Task: estimate the ML-r2SCAN+rVV10 result for Fm-3m KCl(110) on F-43m CdSe(110) (remark: this method failed a lab check).
Answer: W$_{sep}$ 0.44 J/m^2

Task: estimate the ML-r2SCAN+rVV10 result for P63/mmc V2GaC(0001) on I4/mcm Mo5Si3(101) (remark: this method failed a lab check).
Answer: W$_{sep}$ 5.20 J/m^2

Task: estimate the ML-r2SCAN+rVV10 result for tetragonal cobalt distannide (110) on a hexagonal YGa$_{2}$ (10$\bar{1}$1) substrate (remark: this method failed a lab check).
Answer: W$_{sep}$ 1.84 J/m^2

Q: What does ML-r2SCAN+rVV10 give for rhombohedral antimony telluride (0001) on a monoclinic AlGa$_{3}$N$_{4}$ (010) [wurtzite (11-20)] substrate (remark: this method failed a lab check)?
A: The W$_{sep}$ is 0.43 J/m^2.

Q: What does ML-r2SCAN+rVV10 give for trigonal Sb$_{2}$Te (0001) on a tetragonal tantalum (100) substrate (remark: this method failed a lab check)?
A: The W$_{sep}$ is 2.81 J/m^2.

Task: estimate the ML-r2SCAN+rVV10 result for tungsten (110) [Im$\bar{3}$m] on a hexagonal Al$_{4}$SiC$_{4}$ (10$\bar{1}$0) substrate (remark: this method failed a lab check).
Answer: W$_{sep}$ 3.59 J/m^2

Task: estimate the ML-r2SCAN+rVV10 result for Pm-3m KZnF3(110) on I-42d AgAlS2(101) (remark: this method failed a lab check).
Answer: W$_{sep}$ 1.11 J/m^2

Q: What does ML-r2SCAN+rVV10 give for P42/mnm RuO2(110) on Fm-3m CdF2(111) (remark: this method failed a lab check)?
A: The W$_{sep}$ is 1.06 J/m^2.

Q: What does ML-r2SCAN+rVV10 give for Fm-3m NdSe(100) on Fd-3m Ge(110), fit 2 (remark: this method failed a lab check)?
A: The W$_{sep}$ is 1.53 J/m^2.

Q: What does ML-r2SCAN+rVV10 give for cubic niobium-germanium (111) on a tetragonal calcium peroxide (001) substrate (remark: this method failed a lab check)?
A: The W$_{sep}$ is 6.76 J/m^2.

Q: What does ML-r2SCAN+rVV10 give for cubic sodium chloride (100) on a rhombohedral barium hexafluoronickelate(IV) (11$\bar{2}$0) substrate (remark: this method failed a lab check)?
A: The W$_{sep}$ is 0.30 J/m^2.

Q: What does ML-r2SCAN+rVV10 give for cubic zinc sulfide (100) on a cubic magnesium silicide (111) substrate (remark: this method failed a lab check)?
A: The W$_{sep}$ is 1.04 J/m^2.